Estimates from a network trained on simulations for possibly hypothetical materials

We ran ML-r2SCAN on Li3La3WS8 (R-3m) and found that its Eg (r2SCAN, no SOC) is 0.41 eV.
When Co₂Zr₅O₁₃ (R3, no. 146) is calculated with ML-r2SCAN, the Eg (r2SCAN, no SOC) is 1.44 eV.
When Ba₂MgW₃O₁₂ (R-3m, no. 166) is calculated with ML-r2SCAN, the Eg (r2SCAN, no SOC) is 3.17 eV.
When Na₂HfS₃ (Fddd, no. 70) is calculated with ML-r2SCAN, the Eg (r2SCAN, no SOC) is 2.39 eV.
We ran ML-r2SCAN on Fr₂VPS₂ (C2/m, no. 12) and found that its Eg (r2SCAN, no SOC) is 0.93 eV.
We ran ML-r2SCAN on TiAuIn (F-43m, no. 216) and found that its Eg (r2SCAN, no SOC) is 0.57 eV.
When Sn5(PO4)6 (R3) is calculated with ML-r2SCAN, the Eg (r2SCAN, no SOC) is 4.05 eV.
We ran ML-r2SCAN on B2S3 (R3) and found that its Eg (r2SCAN, no SOC) is 2.45 eV.
We ran ML-r2SCAN on NaInF₃ (C2/m, no. 12) and found that its Eg (r2SCAN, no SOC) is 3.19 eV.
When ordered Zn₀.₂₅Mg₀.₇₅Te (P-43m, no. 215) is calculated with ML-r2SCAN, the Eg (r2SCAN, no SOC) is 2.51 eV.
When KLi2BiCl6 (R-3) is calculated with ML-r2SCAN, the Eg (r2SCAN, no SOC) is 4.41 eV.
We ran ML-r2SCAN on KEuP₃O₉ (P-6c2, no. 188) and found that its Eg (r2SCAN, no SOC) is 0.82 eV.
When SrHoAuTeSe₂ (Cmcm, no. 63) is calculated with ML-r2SCAN (remark: 4f levels left out), the Eg (r2SCAN, no SOC) is 1.18 eV.
When CsIn(SeO₄)₂ (R-3, no. 148) is calculated with ML-r2SCAN, the Eg (r2SCAN, no SOC) is 3.93 eV.
When ordered K₀.₂₅Li₀.₇₅CdF₃ (P-3m1, no. 164) is calculated with ML-r2SCAN, the Eg (r2SCAN, no SOC) is 4.41 eV.
When Mn4H6AuClN2 (P-1) is calculated with ML-r2SCAN, the Eg (r2SCAN, no SOC) is 1.14 eV.